Rough figures, taken from calculations and perturbed at random

Q: What does approximate HSE06 give for one H atom in an interstitial position as a nearest neighbour of substitutional B on the C site in zinc-blende SiC?
A: The binding energy with pair and constituents neutral is 3.44 eV.

Task: estimate the approximate HSE06 result for Si on Hf's site next to W on Hf's site in monoclinic HfO2.
Answer: binding energy when E_F lies at the host's own trapped hole's level 0.32 eV